Within an ML model of a dielectric-dependent hybrid with spin–orbit coupling, the junction between SrTiO3 and Ca0.5Pb0.5Hf0.25Ge0.75O3, (001) orientation, at the in-plane lattice constant of KTaO3 (remark: this method failed a lab check) is found to have a valence band offset (first layer relative to the second layer) of -0.74 eV.